Surrogate-model predictions

Cmcm YGe(001) grown on P-6m2 TaN(11-20) by surrogate r²SCAN+rVV10 → work of separation 2.7 J m⁻²
Ce(111) on wurtzite-type AlN(10−10) by surrogate r²SCAN+rVV10 (remark: this method failed its lab check) → work of separation 2.4 J m⁻²
R-3m Sr2NI(0001) grown on P63mc PbI2(0001) [4H polytype] by surrogate r²SCAN+rVV10 → work of separation 0.1 J m⁻²
P4/mmm Ba2Nb5O9(001) grown on Pm-3m CuAu3(111) by surrogate r²SCAN+rVV10 → work of separation 1.6 J m⁻²
Cmcm ZrSi(001) grown on P63/mmc Ti(0001) by surrogate r²SCAN+rVV10 → work of separation 3.8 J m⁻²
P4/mbm YB4(110) grown on P63/mmc Hf(10-10) by surrogate r²SCAN+rVV10 → work of separation 4.3 J m⁻²
C2/c Ta6S(10-1) grown on P4/mmm CoPt(100) by surrogate r²SCAN+rVV10 → work of separation 4.6 J m⁻²
P-6m2 TaN(10-10) on Fm-3m Ac(111) by surrogate r²SCAN+rVV10 → work of separation 2.5 J m⁻²
P63/mmc Lu(10-11) grown on Pna21 MgSiN2(010) by surrogate r²SCAN+rVV10 (remark: this method failed a lab check: work of separation) → work of separation 2.6 J m⁻²
P42/mnm CoGa3(111) on P-3c1 Mg4Nb2O9(0001) by surrogate r²SCAN+rVV10 (remark: this method failed a lab check: work of separation) → work of separation 1 J m⁻²
Cmcm CaSO4(100) grown on I-42d CuBSe2(101) by surrogate r²SCAN+rVV10 → work of separation 0.4 J m⁻²
Fm-3m Rb2PtCl6(111) on P-3m1 Pd3P2S8(0001) by surrogate r²SCAN+rVV10 → work of separation 0.1 J m⁻²
Fm-3m SrTe(100) grown on P21/m TiS3(10-1) by surrogate r²SCAN+rVV10 → work of separation 0.4 J m⁻²
Fm-3m Cs2TeBr6(100) grown on Fm-3m LiF(100) by surrogate r²SCAN+rVV10 → work of separation 0.1 J m⁻²
I4/mmm In(101) grown on P63/mcm Hf5Si3(0001) by surrogate r²SCAN+rVV10 → work of separation 2.6 J m⁻²
I-42d CdSnAs2(101) grown on R-3m CuInO2(01-12) by surrogate r²SCAN+rVV10 → work of separation 0.7 J m⁻²
P4/mmm MnPd(110) grown on Cc Ga2Se3(010) by surrogate r²SCAN+rVV10 (remark: this method failed a lab check: work of separation) → work of separation 1.4 J m⁻²
Os(0001) on wurtzite-type AlN(11−20) by surrogate r²SCAN+rVV10 (remark: this method failed its lab check) → work of separation 2.3 J m⁻²
Ca(111) on β-NaFeO2-type LiGaO2(010) by surrogate r²SCAN+rVV10 (remark: this method failed a lab check: a work of adhesion's change between two substrates) → work of separation 2.5 J m⁻²
Im-3m Cr(100) grown on Cc Cu2SiS3(010) by surrogate r²SCAN+rVV10 (remark: this method failed a lab check: work of separation) → work of separation 2.4 J m⁻²
I41md NbAs(103) grown on Fm-3m CdF2(111) by surrogate r²SCAN+rVV10 (remark: this method failed a lab check: work of separation) → work of separation 1 J m⁻²
P4/mbm Mo3B2(100) grown on P63/mmc NiAs(10-10) by surrogate r²SCAN+rVV10 → work of separation 3.3 J m⁻²
Pm-3n W(111) grown on R-3m Pt2Te3(0001) by surrogate r²SCAN+rVV10 → work of separation 2.8 J m⁻²
R-3c LaCuO3(10-14) on Pm-3m TiTc(110) by surrogate r²SCAN+rVV10 → work of separation 5.4 J m⁻²